Estimates, from a fitted model

# ML-estimated energy of formation [eV/atom]; ML-estimated thermal conductivity k [W/(m K)]
ScI3 (scandium triiodide) -1.4 1.2
cubic Li0.8In1.2 [Fd-3m, #227] -0.26 35
LaVS4 [P21/c] -1.5 1.3
EuSeF -3.0 2.2
MgH2OF2 -2.5 5.5
K2RuI6 -0.8 0.61
Dy3Zn4 -0.44 13
S4F5 -1.3 1.6
Pr2Au5Br21 -0.74 0.45
Ge3P4 -0.09 9
CsLuO2 -3.0 2.2
Sr3P2 [Ia-3] -1.2 2.1
Sr5Zr2Fe6Se15 -1.3 0.8
Nd0.25Mn1.9Fe0.75O4 [Fd-3m] -2.1 3.9
La3Se11 -1.3 3.8
K3Sr3Ni6P7 -0.76 20